Predictions of a model fitted to DFT for possibly hypothetical materials:

Crystal  Symmetry  Method  Bulk elastic modulus [GPa]
BaNb2Co3AgO12  P-1  ML-r2SCAN+U  109
Rb4UO2(CO3)3  C2/c  ML-r²SCAN  28
CuSiAsS  Pmn21  ML-r2SCAN+rVV10  90
intermetallic SrNbZn2  P4/mmm  ML-r²SCAN  61
intermetallic Ag5Fe  P-62m  ML-r²SCAN  108
intermetallic Zr2CoIn2Os  Cmcm  ML-r²SCAN  130
Zn2P2O7  C2/m  ML-r²SCAN  136
intermetallic Y3Mg3Ta2Rh8  P4/mmm  ML-r²SCAN  140
Y2Ba2Si2Te  P63/mmc  ML-r2SCAN+rVV10  45
Cu2Sc2O5 (copper scandium oxide)  P-1  ML-r2SCAN+U  150
intermetallic SrThCa6Be4  P6/mmm  ML-r²SCAN  23
intermetallic MgCuPt10  P2/m  ML-r²SCAN  237
MgZnCu4Si2Te6S2  P-1  ML-r2SCAN+D4  54
Li3Sn3Ti2O10 (lithium tin titanium oxide)  C2/m  ML-r2SCAN+U  94
intermetallic Ag4AuZn  Cmmm  ML-r²SCAN  112
RbCaZn4F14 (rubidium calcium zinc fluoride)  Pmc21  ML-r²SCAN  64